Predictions of a model fitted to DFT for possibly hypothetical materials.

ML-r²SCAN run on interface between crystalline Hf3TaN4 and Al2O3 (remark: a learned potential made the glass) finished: unrelaxed work of separation = 0.98 J/m²
ML-r²SCAN run on interface between NiZr and HfSiO4 (remark: a learned potential made the glass) finished: unrelaxed work of separation = 2.26 J/m²